Estimates, from a fitted model

# ML-estimated thermal conductivity λ [W/mK]; ML-estimated volume per atom [Å³/atom]
AuNdS3 (gold neodymium sulfide) | 1.35 22.1
Nb3ZnS6 (niobium zinc sulfide) | 2.31 18.98
RbCr2Te3 (rubidium chromium telluride) | 1.20 29.1
Sm0.49Lu1.51Si2O7 | 3.72 12.59
As3Bi2Ga2NiSb | 5.8 22.8
Rb5La3W2O13 (rubidium lanthanum tungsten oxide) | 1.15 17.64
InNaSb4 | 1.10 31.0
CdAg2SnTe4 (cadmium silver tin telluride) | 1.03 32.6